| compound | functional | remark | valence band offset (first layer relative to the second layer) [eV] |
|---|---|---|---|
| interface of GaSb with In0.875Ga0.125As0.4375P0.5625 grown on GaAs0.375P0.625(001) | ML-HSE06 + SOC | this method failed a lab check | 1.2 |
| interface of GaAs1−xSbx (x = 0.9375) with GaAs1−xSbx (x = 0.8125) grown on InP(001) | ML-HSE06 + SOC | this method failed a lab check | 0.1 |
| GaAs/Al0.375In0.625Sb on GaAs(001) | ML-HSE06 + SOC | this method failed a lab check | -1.2 |
| interface of In0.625Ga0.375As0.875Sb0.125 with In0.4375Al0.5625As0.875Sb0.125 grown on GaAs(001) | ML-HSE06 + SOC | this method failed a lab check | 0.3 |
| interface of MgS1−xTex (x = 0.375) with AlAs1−xSbx (x = 0.125) grown on Hg0.6875Zn0.3125Se(001) | ML-HSE06 + SOC | this method failed a lab check | -1.0 |
| interface of GaAs1−xSbx (x = 0.375) with In0.0625Al0.9375As0.1875Sb0.8125 grown on AlAs0.0625Sb0.9375(001) | ML-HSE06 + SOC | this method failed a lab check | 0.4 |
| interface of AlP1−xSbx (x = 0.4375) with Si1−xGex (x = 0.09375) grown on Si0.75Ge0.25(001) | ML-HSE06 + SOC | this method failed a lab check | 0.3 |
| GaAs0.5625Sb0.4375/In0.625Ga0.375As0.1875P0.8125 on InP(001) | ML-HSE06 + SOC | this method failed a lab check | 0.6 |